Throughout this document, values are a machine-learned model's estimates of what the named functional would produce, not calculations or measurements. Some random noise has been added.

Note that the surrogate HSE06 E_bind (neutral pair from neutral constituents, energy released on pairing) for P on N's site next to interstitial Mn in h-BN (P63/mmc) is 0.9 eV.
What does surrogate HSE06 give for the binding energy (positive if they attract) (between neutral defects) of Se on O's site next to interstitial Ru in wurtzite ZnO (P63mc)? -0.1 eV.
The surrogate HSE06 number for the E<sub>bind</sub> (energy released on pairing) for neutral defects of an Au<sub>i</sub>-Y<sub>In</sub> pair in InP (indium phosphide) is 0.8 eV.
We report the surrogate HSE06 pair binding energy for neutral defects (energy cost of separating the pair) for interstitial O complexed with interstitial Sc in cubic scandium oxide (Ia-3, no. 206) as 5.7 eV.
For the S-Br pair (S_O–Br_O) in rutile germanium dioxide, surrogate HSE06 gives the binding energy (positive if they attract) (between neutral defects) as -0.4 eV.
System: Sc on B's site next to interstitial Cr in cubic BAs (F-43m); functional: surrogate HSE06; binding energy (positive if they attract) (between neutral defects): about 1.8 eV.
For a vacancy of Sc next to As on Sc's site in cubic Sc2O3 (Ia-3), the association energy (neutral pair from neutral constituents, energy released on pairing) at the surrogate HSE06 level of theory is 5.8 eV.
Surrogate HSE06 predicts the binding energy (drop in energy from two distant neutral defects to one neutral pair) for a single Ru adatom and Sb at a site normally held by Mo on neighbouring sites in MoTe2 monolayer to be 2.9 eV.
